Surrogate-model predictions

[ML-r2SCAN+rVV10] NiAl(110) on RhSi(110) (FeSi structure) (remark: this method has passed no lab check, and failed one on pairs that react): work of separation W_sep = 2.82 J/m^2
[ML-r2SCAN+rVV10] iridium monosilicide (011)/BaPdS2(010) interface (remark: this method failed a lab check: work of separation): work of separation W_sep = 1.65 J/m^2
[ML-r2SCAN+rVV10] calcium peroxide (001)/ScAlCO(01-12) interface: work of separation W_sep = 2.17 J/m^2
[ML-r2SCAN+rVV10] CuZn(110)/Al-terminated vanadium aluminum carbide (0001) (211 MAX type) interface (remark: this method has passed no lab check, and failed one on pairs that react): work of separation W_sep = 2.89 J/m^2